A fitted model's guesses (not simulated directly).

Iron incorporated on the zinc sublattice (Fe_Zn) in tetragonal CdZnSi2P4 [I-4] was studied in ML-HSE06 (remark: further charges may be stable), where its transition level above valence band (+1/0) equals 0.17 eV.

Nb10V2NiIr3 [P-4m2] was studied in ML-r2SCAN, where its shear modulus equals 102 GPa.

Within ML-r²SCAN+rVV10, monolayer WSi2N4 on Sn(101) is found to have a unrelaxed work of separation of 0.29 J/m².

Tin incorporated on the bismuth sublattice (Sn_Bi) in tetragonal Ti2Ni2AlBi [I-42d] was studied in ML-HSE06 (remark: further charges may be stable), where its transition level above valence band (0/-1) equals 0.02 eV.

Within ML-HSE06 + spin-orbit coupling, In0.9375Ga0.0625As0.9375Sb0.0625/Al0.875Ga0.125As0.3125Sb0.6875 on InAs(001) (remark: this method failed a lab check) is found to have a hole barrier from the first layer into the second of -0.07 eV.

hexagonal Pd2Cu3 [P-62m] was studied in ML-r2SCAN, where its formation energy equals -0.08 eV/atom.

orthorhombic Gd2Rh2Pb [Cmmm] was studied in ML-r²SCAN+rVV10, where its bulk modulus equals 95 GPa.

A vanadium-site vacancy (v_V) in triclinic LaVO4 [P-1] was studied in ML-HSE06 (remark: further charges may be stable), where its transition level above valence band (0/-1) equals 2.63 eV.

N on O's site in NdMoO4H [P-1] was studied in ML-r²SCAN with HSE06 band edges (remark: further charges may be stable; 4f levels left out), where its transition level above valence band (0/-1) equals 1.58 eV.

orthorhombic CuScSb2S5 [Cmc2_1] was studied in ML-HSE06, where its electronic permittivity equals 9.2.

The (01-12) face of rhombohedral FrTlAt3 [R-3c] was studied in ML-r²SCAN+rVV10, where its surface energy equals 0.20 J/m2.

Within ML-r²SCAN with HSE06 band edges, zirconium incorporated on the yttrium sublattice (Zr_Y) in rhombohedral Y2(CN2)3 [R-3c] (remark: further charges may be stable) is found to have a transition level above valence band (0/-1) of 4.30 eV.

Within ML-r²SCAN with HSE06's shift, a-In–P (16 at.% In and 84 at.% P) (remark: a learned potential made the glass; this method failed a lab check) is found to have an estimated Tauc gap of 1.55 eV.

Al3Ir/a-ZrO2 was studied in ML-r2SCAN (remark: a learned potential made the glass), where its unrelaxed work of separation equals 2.27 J/m².

monoclinic Sr2Li6SnSe11 [C2/m] was studied in ML-r²SCAN+rVV10, where its hole mass equals 1.09 m_e.

a-TaHfOx (Ta:Hf = 60:40) was studied in ML-r²SCAN+rVV10 (remark: a learned potential made the glass), where its density equals 8.30 g/cm³.